Machine-learning estimates, not calculations

Crystal, Theory, Remark, Work of separation [J/m²]
La (111)/SrF₂ (110), ML-predicted r²SCAN+rVV10, this method failed a lab check: a work of adhesion's change between two substrates, 0.9
cubic SrO (100)/cubic Cu₂O (110) junction, ML-predicted r²SCAN+rVV10, -, 1.55